According to ML-HSE06+SOC, GaN/InxAl1−xN (x = 0.0625) on GaN(10−10) (remark: this method failed a lab check) has a conduction band discontinuity ΔEc (positive if higher in In0.0625Al0.9375N) of 0.81 eV.